According to ML-r²SCAN+rVV10 with HSE06 band edges, the TiC(100)/single-layer α-In2Se3 (octahedral In down) contact (remark: this method failed a lab check) has an electron injection barrier of -0.4 eV.

According to ML-r²SCAN+rVV10 with HSE06 band edges, monolayer PbI2 on CoSi2(111) (remark: this method failed a lab check) has an electron injection barrier of 0.7 eV.

At the ML-r²SCAN+rVV10 with HSE06 band edges level, the PtTe/single-layer GaS contact (remark: this method failed a lab check) shows an electron injection barrier of 1.2 eV.

At the ML-r²SCAN+rVV10 with HSE06 band edges level, the Mo(110)/single-layer antimonene contact (remark: this method failed a lab check) shows an electron injection barrier of 0.8 eV.

According to ML-r²SCAN+rVV10 with HSE06 band edges, the 1T-TaS2/single-layer h-BN contact (remark: this method failed a lab check) has an electron injection barrier of 3.9 eV.

At the ML-r²SCAN+rVV10 with HSE06 band edges level, monolayer MoSi2N4 on Sb(0001) (remark: this method failed a lab check) shows an electron injection barrier of 0.6 eV.

According to ML-r²SCAN+rVV10 with HSE06 band edges, the ZrSiS/single-layer MoSSe (Se side down) contact (remark: this method failed a lab check) has an electron injection barrier of 1.2 eV.

At the ML-r²SCAN+rVV10 with HSE06 band edges level, the Ru(10-10)/single-layer phosphorene contact (remark: this method failed a lab check) shows an electron injection barrier of 0.6 eV.

At the ML-r²SCAN+rVV10 with HSE06 band edges level, monolayer Sb2Te3 on Co(0001) (remark: this method failed a lab check) shows an electron injection barrier of -0.4 eV.

At the ML-r²SCAN+rVV10 with HSE06 band edges level, the Pb(110)/single-layer GeS contact (remark: this method failed a lab check) shows an electron injection barrier of 0.8 eV.

At the ML-r²SCAN+rVV10 with HSE06 band edges level, monolayer WSSe (S side down) on NbSe2 (remark: this method failed a lab check) shows an electron injection barrier of 1.5 eV.

At the ML-r²SCAN+rVV10 with HSE06 band edges level, monolayer BiOI on CoSi2(111) (remark: this method failed a lab check) shows an electron injection barrier of 0.1 eV.

According to ML-r²SCAN+rVV10 with HSE06 band edges, the Ca2N/single-layer GaSe contact (remark: this method failed a lab check) has an electron injection barrier of 0.6 eV.

According to ML-r²SCAN+rVV10 with HSE06 band edges, the HfTe2/single-layer WSe2 contact (remark: this method failed a lab check) has an electron injection barrier of 1.3 eV.

According to ML-r²SCAN+rVV10 with HSE06 band edges, the Ag(111)/single-layer GaSe contact (remark: this method failed a lab check) has an electron injection barrier of 0.6 eV.

At the ML-r²SCAN+rVV10 with HSE06 band edges level, the NiSi2(110)/single-layer HfS2 contact (remark: this method failed a lab check) shows an electron injection barrier of 0.3 eV.